Estimates, from a fitted model

# ML-estimated bulk modulus B [GPa]; ML-estimated formation enthalpy per atom [eV/atom]; ML-estimated hardness [gigapascals]; ML-estimated elastic modulus [GPa]
Pr4P2Se3: 64, -2.0, 3.94, 90
V0.8Mo0.2C0.97: 300, -0.48, 26.8, 460
W3OBr: 90, -0.44, 6.2, 120
SrSO3F2: 46, -2.7, 1.67, 50
MnGe(OH)6: 64, -1.4, 2.39, 73
BrMnO: 30, -1.5, 3.26, 42
scandium triiodide: 14, -1.4, 1.03, 24
SmFe4Se12: 57, -0.57, 3.01, 80